Read every value below as a machine-learned estimate of what the stated method would give, not as a calculation or measurement. Some random noise has been added.

For beryllium on a host lattice site sitting between the YGe (CrB type) film and the Si(111) surface (remark: an idealized interface), the segregation energy (best interface site versus semiconductor bulk, negative values favour pile-up) at the estimated r2SCAN level of theory is about -1.5 eV.
Estimated r2SCAN predicts the interface segregation energy (lowest-energy interface site minus semiconductor bulk site) for an extra palladium atom between lattice sites at the Ge(111) face beneath a layer of Ru2Si (remark: an idealized interface) to be -1.46 eV.
Note on the Re/Si(110) heterointerface hosting bismuth at a site normally held by Si (remark: an idealized interface): segregation energy (minimum dopant energy over interface sites minus its energy within the semiconductor) with estimated r2SCAN is -1.1 eV.
Density functional theory with estimated r2SCAN puts the interface segregation energy (lowest-energy interface site minus semiconductor bulk site) for an interface between ZrGe and Ge(100) containing the indium-on-Ge substitution (remark: an idealized interface) at about -1.2 eV.
